These notes report only estimates from a machine-learned model of what the named methods would give, not calculations or measurements. Some random noise has been added.

For a system consisting of Pt substituting for Ti immediately neighbouring Li on the Ti sublattice in TiO2 (P42/mnm), the estimated HSE06 neutral-pair binding energy is about 0.6 eV.
The table lists the estimated HSE06 pairwise binding energy for an empty O lattice site and a single Ti interstitial side by side in crystalline InGaZnO4, with Ga and Zn ordered in rows (remark: all defects neutral) as 1.11 eV.
For Y(0001) on α-MoB-type MoB(112) with 7.8e14 atoms/cm² of Cl where the two meet (remark: not checked against measurements), the relaxed adhesion energy (work per area to split the interface, minimized over which surface keeps the impurity) expected from estimated r2SCAN is about 0.40 J/m2.
We consider Ti substituting for Si as a nearest neighbour of an interstitial Fe atom in 4H-SiC (remark: all defects neutral), for which the estimated HSE06 pair binding energy is 1.31 eV.
Checked the estimated HSE06 pair binding strength (energy by which the neutral pair lies below its separate neutral constituents) for one W atom in place of a host Ce atom as a nearest neighbour of Cr substituting for Ce in CeO2 (Fm-3m) and got 1.3 eV.
Turning to the Cu(001)/FeSi-type CoSi(110) interface after the addition of Zr at 9.2 atoms per nm² (remark: not checked against measurements), the estimated r2SCAN relaxed work of separation amounts to 3.0 J/m2.
